a tetragonal Zr3Ge(110) contact to hexagonal AlN(0001)B, fit 3 was studied in ML-r2SCAN+rVV10 with HSE06 band edges (remark: this method failed a lab check), where its electron barrier height equals 1.83 eV.